Compound; Symmetry; Method; Reflectance (550 nm) [%]
Eu2Pt; I4/mcm; ML-DFT-r2SCAN; 49.0
Sc4PdTe2Se; P-1; ML-r²SCAN+rVV10; 30.1
Ni3AgO; Pm-3m; ML-DFT-r2SCAN; 41.2
La2Ir4GaHf3; P-31m; ML-DFT-r2SCAN; 45.9
Ba5Y5As13S; Amm2; ML-r²SCAN+rVV10; 34.1
Ni6Ag5Si; I-4m2; ML-DFT-r2SCAN; 58.1
Sm2Ag5Sn; Cmcm; ML-DFT-r2SCAN; 53.8
Sc2PdAl2; P4/mbm; ML-DFT-r2SCAN; 52.5
Li2PdZn; P6_3/mmc; ML-DFT-r2SCAN; 75.3
La6Sc5Zn3Cu7Ag4; I-4m2; ML-DFT-r2SCAN; 56.1
Hf2NbC3; P-3m1; ML-DFT-r2SCAN; 36.4
KEuS2; R-3m; ML-r²SCAN+rVV10; 12.3